Surrogate-model predictions

According to ML-estimated HSE06, Ca on Ga's site next to Mo on Ga's site in wurtzite GaN in P63mc (remark: shallow levels aren't counted) has an acceptor ionization energy (0/−1) of 2.98 eV.

According to ML-predicted HSE06, the P_C-Cuᵢ complex in carbon in Fd3̄m (remark: shallow levels aren't counted) has an acceptor ionization energy (0/−1) of 5.15 eV.

According to surrogate HSE06, the Re_Hf-v_O complex in m-hafnia has a complex binding energy for Fermi energy at mid-gap (positive means attraction) of -0.31 eV.

According to estimated HSE06, Hf on Ge's site next to interstitial Cl in alpha-quartz GeO2 in P3121 (remark: shallow levels aren't counted) has an acceptor ionization energy (0/−1) of 3.5 eV.